Machine-learning estimates, not calculations

Compound & Functional & Remark & W$_{sep}$ [J/m^2] \\
\hline
WC(10-10) (P-6m2) on top of TlBr(110) (Pm-3m) & ML-predicted r2SCAN+rVV10 & this method failed a lab check: work of separation & 0.57 \\
Fe(110) (Im-3m) on top of NbIr$_{3}$(110) (Pm-3m) & ML-predicted r2SCAN+rVV10 & - & 5.32 \\